Estimated by a model fitted to DFT

1. trigonal CaMg2Bi2 (0001) on hexagonal LaSeF (0001): surrogate r²SCAN+rVV10 work of separation 0.8 J/m²
2. Pa-3 PdSb2(111) on P6/mmm TaB2(0001): surrogate r²SCAN+rVV10 work of separation 3.2 J/m²
3. Amm2 BaTiO3(100) on Fm-3m RbCl(100): surrogate r²SCAN+rVV10 work of separation 0.5 J/m²
4. P6/mmm LaCu2(10-10) on R-3m Al4C3(0001): surrogate r²SCAN+rVV10 (remark: this method failed a lab check: work of separation) work of separation 1.7 J/m²